IrO2 (100)–In (101) interface | ML-r2SCAN+rVV10 (remark: this method failed a lab check) | work of separation: 2.54 J/m²
Li2CO3 (001)–Fe (110) interface | ML-r2SCAN+rVV10 (remark: this method failed a lab check) | work of separation: 0.48 J/m²
GaPO4 (01−12)–W (110) interface | ML-r2SCAN+rVV10 (remark: this method failed a lab check) | work of separation: 1.83 J/m²
Al-terminated Nb2AlC (0001)–Ta (110) interface | ML-r2SCAN+rVV10 (remark: this method failed a lab check) | work of separation: 4.31 J/m²
B-terminated W2B (001)–Cr (110) interface | ML-r2SCAN+rVV10 (remark: this method failed a lab check) | work of separation: 4.89 J/m²
Mo(110) on SnO2(101) (rutile structure) | ML-r2SCAN+rVV10 (remark: this method failed a lab check) | work of separation: 3.64 J/m²
NiSi2 (110)–Cu3Au (111) interface | ML-r2SCAN+rVV10 (remark: this method failed a lab check) | work of separation: 2.68 J/m²
Mo2C (110)–Y (0001) interface | ML-r2SCAN+rVV10 (remark: this method failed a lab check) | work of separation: 3.69 J/m²
corundum-structured In2O3 (01−12)–NiAl (110) interface | ML-r2SCAN+rVV10 (remark: this method failed a lab check) | work of separation: 1.99 J/m²
B-terminated ZrB2 (0001)–Cu (111) interface | ML-r2SCAN+rVV10 (remark: this method failed a lab check) | work of separation: 4.16 J/m²
TiSi (110)–Cu (111) interface | ML-r2SCAN+rVV10 (remark: this method failed a lab check) | work of separation: 2.86 J/m²
InTaO4 (−111)–CoAl (110) interface | ML-r2SCAN+rVV10 (remark: this method failed a lab check) | work of separation: 1.60 J/m²
Ti-terminated Ti2AlC (0001)–Cu3Au (111) interface | ML-r2SCAN+rVV10 (remark: this method failed a lab check) | work of separation: 4.18 J/m²
B-terminated TaB2 (0001)–Bi (0001) interface | ML-r2SCAN+rVV10 (remark: this method failed a lab check) | work of separation: 0.82 J/m²
BeAl2O4 (101)–Ni (001) interface | ML-r2SCAN+rVV10 (remark: this method failed a lab check) | work of separation: 1.71 J/m²
YF3 (010)–Sr (111) interface | ML-r2SCAN+rVV10 (remark: this method failed a lab check) | work of separation: 0.49 J/m²
Al2SiO5 (001)–Ba (110) interface | ML-r2SCAN+rVV10 (remark: this method failed a lab check) | work of separation: 1.49 J/m²
Pb-terminated PbTiO3 (100)–Al (111) interface | ML-r2SCAN+rVV10 (remark: this method failed a lab check) | work of separation: 0.70 J/m²
TiN(001) on HfO2(100) (polar orthorhombic hafnia structure) | ML-r2SCAN+rVV10 (remark: this method failed a lab check) | work of separation: 1.60 J/m²
ZrO2-terminated BaZrO3 (001)–CuAu (101) interface | ML-r2SCAN+rVV10 (remark: this method failed a lab check) | work of separation: 1.04 J/m²
CoAl(110) on Li2O(110) (antifluorite structure) | ML-r2SCAN+rVV10 (remark: this method failed a lab check) | work of separation: 1.28 J/m²
Hf-terminated SrHfO3 (010)–Bi (0001) interface | ML-r2SCAN+rVV10 (remark: this method failed a lab check) | work of separation: 0.45 J/m²
Hf(0001) on KBr(001) (rock salt structure) | ML-r2SCAN+rVV10 (remark: this method failed a lab check) | work of separation: 0.45 J/m²
SrO (001)–Os (0001) interface | ML-r2SCAN+rVV10 (remark: this method failed a lab check) | work of separation: 0.96 J/m²
RhSi (001)–CuAu (101) interface | ML-r2SCAN+rVV10 (remark: this method failed a lab check) | work of separation: 2.48 J/m²
Mg(0001) on YF3(111) (β-YF3 structure) | ML-r2SCAN+rVV10 (remark: this method failed a lab check) | work of separation: 0.53 J/m²
Li3PO4 (010)–La (001) interface | ML-r2SCAN+rVV10 (remark: this method failed a lab check) | work of separation: 0.69 J/m²
Ga(010) on Sc-ended ScB2(0001) (aluminium diboride structure) | ML-r2SCAN+rVV10 (remark: this method failed a lab check) | work of separation: 2.84 J/m²
YB6 (111)–Ru (0001) interface | ML-r2SCAN+rVV10 (remark: this method failed a lab check) | work of separation: 3.36 J/m²
Sr(111) on YB2(10−11) (aluminium diboride structure) | ML-r2SCAN+rVV10 (remark: this method failed a lab check) | work of separation: 1.44 J/m²
Si-terminated Mo3Si (110)–Co (0001) interface | ML-r2SCAN+rVV10 (remark: this method failed a lab check) | work of separation: 3.87 J/m²
PbO (001)–CuPd (110) interface | ML-r2SCAN+rVV10 (remark: this method failed a lab check) | work of separation: 1.07 J/m²